Values estimated by a neural network:

[ML-r2SCAN+rVV10] orthorhombic AgInTeS [No. 24]: hole mass = 0.64 m_e
[ML-r2SCAN+rVV10] rhombohedral lead chloroplatinate [No. 166]: hole mass = 2.48 m_e
[ML-r2SCAN+rVV10] tetragonal Cs₄Os₂OCl₁₀ [No. 139]: hole mass = 3.7 m_e
[ML-r2SCAN+U] triclinic Ba₃UHf₂O₉ [No. 1]: hole mass = 11.1 m_e
[ML-r2SCAN+rVV10] cubic AlRhF₆ [No. 225]: hole mass = 5.8 m_e
[ML-r2SCAN+rVV10] orthorhombic Cs₄Rb₄Sn₃GeCl₂₄ [No. 62]: hole mass = 6.4 m_e
[ML-r2SCAN+U] trigonal RhFe(AsO₄)₂ [No. 158]: hole mass = 5.8 m_e
[ML-r2SCAN+rVV10] triclinic C₁₇H₁₁ClO [No. 2]: hole mass = 7.7 m_e
[ML-DFT-r2SCAN] monoclinic Sb₃O₄F [No. 14]: hole mass = 2.28 m_e
[ML-r2SCAN+rVV10] triclinic Na₅P₃O₁₀·6H₂O [No. 2]: hole mass = 30.0 m_e
[ML-r2SCAN+rVV10] monoclinic K₂ThCl₆ [No. 14]: hole mass = 8.7 m_e
[ML-r2SCAN+rVV10] Rb3Ba6Al3Te4S8 [Pnma]: hole mass = 2.09 m_e
[ML-r2SCAN+rVV10] AlCd4Ga3Sb4Se4 [Pc]: hole mass = 0.39 m_e
[ML-r2SCAN+rVV10] monoclinic SrCaTeSe [No. 5]: hole mass = 0.67 m_e
[ML-HSE06 with spin-orbit coupling where it matters, averaged at 300 K, over all directions] orthorhombic Zn₂CdTe₃ [No. 36]: mean hole mass in HSE06 = 0.55 mₑ
[ML-r2SCAN+rVV10] monoclinic HfI₂Br₂ [No. 13]: hole mass = 1.58 m_e
[ML-DFT-r2SCAN] rhombohedral AlCr₇O₁₂ [No. 146]: hole mass = 11.1 m_e
[ML-r2SCAN+U] tetragonal CrV(AsO₃)₂ [No. 99]: hole mass = 10.1 m_e
[ML-r2SCAN+rVV10] monoclinic C₈H₁₀Cl₂ [No. 15]: hole mass = 4.4 m_e
[ML-r2SCAN+rVV10] monoclinic Rb₂Au₂PaTe₄ [No. 12]: hole mass = 5.6 m_e
[ML-r2SCAN+rVV10] Na2LiSbCl6 [R-3m]: hole mass = 2.79 m_e
[ML-r2SCAN+rVV10] rhombohedral InGe₃HI₄Br₃ [No. 160]: hole mass = 1.53 m_e
[ML-DFT-r2SCAN] tetragonal Mg₂TeSe [No. 115]: hole mass = 0.96 m_e
[ML-DFT-r2SCAN] monoclinic MgAlBO₄ [No. 4]: hole mass = 5.2 m_e